Approximate values from a learned model for materials that may not exist (not calculations):

crystal, symmetry, system, theory, remark, result
amorphous Si41Ge16Te43, -, -, ML-r²SCAN+rVV10, a learned potential made the glass, modulus of elasticity in tension 35.7 GPa
Ti2VIn3F14, Pnnm, (130) surface, ML-r²SCAN+U, -, E_vac − E_VBM 5.65 eV
CClOF5, "P1, triclinic", -, ML-hybrid DFT (HSE06), -, predicted energy gap 5.42 eV
lanthanum scandium oxide La2ScO3, "Immm, orthorhombic", -, ML-hybrid DFT (HSE06), -, predicted energy gap 0.00 eV
amorphous Fe75Mo12Zr7B6, -, -, ML-DFT (r2SCAN), a learned potential made the glass; the modulus is about 15% above a fully relaxed glass's, modulus of elasticity in tension 138 GPa
stack of two SiSe2 monolayers, -, -, ML-r²SCAN+rVV10, this method failed a lab check, work of separation 0.248 J/m²
Y2Rh2GeIn, "P6/mmm, hexagonal", -, ML-DFT (r2SCAN), -, elastic shear modulus 35.9 GPa
intermetallic Al4Au3In, "P4/mmm, tetragonal", (112) face, ML-RPBE, -, OH adsorption energy (RPBE) -1.09 eV